## HfTi₂O (hafnium titanium oxide) [Cmmm, no. 65]
ML-PBEsol with spin–orbit coupling results
resistivity at 300 K: 23.8 μΩ cm

## Sc₂Fe₆B₉Pd₂₁ [Fm3̄m, no. 225]
ML-r2SCAN results
resistivity at 300 K: 50 μΩ cm

## Ca6Tb2Mg2Al9Ni7 [F-43m]
ML-r2SCAN results
resistivity at 300 K: 50 μΩ cm

## Mn₂Zn₃CoO₃ (manganese zinc cobalt oxide) [P1̄, no. 2]
ML-PBEsol with spin–orbit coupling results
resistivity at 300 K: 51 μΩ cm

## ErAlV₈Si₂C₄ [I4₁/a, no. 88]
ML-PBEsol results
resistivity at 300 K: 66 μΩ cm

## In₄Si₁₅Ni₅Pd₄₈ [P4mm, no. 99]
ML-r2SCAN results
resistivity at 300 K: 24.0 μΩ cm

## Li4Hf2Cu7Ag3Hg4 [P-1]
ML-r2SCAN results
resistivity at 300 K: 26.3 μΩ cm

## Ta₇N₉ (tantalum nitride) [Immm, no. 71]
ML-PBEsol results
resistivity at 300 K: 54 μΩ cm

## HfAgSiSb [P4/nmm, no. 129]
ML-PBEsol with spin–orbit coupling results
resistivity at 300 K: 20.2 μΩ cm

## CuNi3S8 [R-3]
ML-r2SCAN results
resistivity at 300 K: 46.2 μΩ cm

## TlZr₂AsS₂ [P3̄m1, no. 164]
ML-r2SCAN results
resistivity at 300 K: 76 μΩ cm

## PdSn₄ intermetallic [Ccce, no. 68]
ML-PBEsol with spin–orbit coupling results
resistivity at 300 K: 28.3 μΩ cm